A fitted model's guesses for possibly hypothetical materials (not first-principles results)

| Formula | Symmetry | System | Method | Remark | Result |
|---|---|---|---|---|---|
| Ti3Ga/BP(110) | - | - | ML-r2SCAN with HSE06 band edges | this method failed a lab check | n-type Schottky barrier height 1.10 eV |
| monoclinic K3As2P4 | C2/c | (11-1) slab | ML-DFT (r2SCAN) | - | VBM depth below vacuum 3.58 eV |
| orthorhombic Y3Co4Si4 | Immm | (100) slab | ML-DFT (r2SCAN) | - | electron work function 3.96 eV |
| monoclinic NaDyNiWO6 | P21 | (101) slab | ML-r2SCAN+U | 4f levels left out | VBM depth below vacuum 5.60 eV |
| rhombohedral La3Y3Sc2Sb8 | R-3m | - | ML-r2SCAN, quasi-harmonic to first order | - | direction-averaged linear expansion coefficient αL(300 K) computed with the r2SCAN functional 10.5 ppm/°C |
| Al2CrS4 | P-1 | neutral Cr vacancy, Cr-rich | ML-r2SCAN+rVV10 | - | defect formation enthalpy ΔHf 0.58 eV |
| Si15B42N15H28 glass (1.703 g/cc) | - | - | ML-r2SCAN+rVV10 | a learned potential made the glass | tensile modulus 76 GPa |
| monoclinic Zn2MnSe3 | Cc | - | ML-r2SCAN+rVV10 and PBEsol+U | - | static dielectric constant ε0 9.5 |
| monoclinic Ca3La3Ag3Ge2Se8S9 | C2/c | Th replacing La, in the growth limit that most favours this defect | ML-r2SCAN+rVV10 with HSE06 band edges | further charges may be stable | formation energy ΔEf with the Fermi level at the center of the bandgap 0.82 eV |
| CsCl-type SmRh(110) deposited on rhombohedral CuAlO2(01-12) | - | - | ML-r2SCAN+rVV10 | this method failed a lab check | work of separation 1.48 J/m2 |
| monoclinic MnCuAu6 | C2/m | (201) slab | ML-DFT (r2SCAN) | - | electron work function 4.87 eV |
| orthorhombic SrSbO2I | Cmcm | - | ML-hybrid DFT (HSE06) | - | estimated electronic band gap 3.72 eV |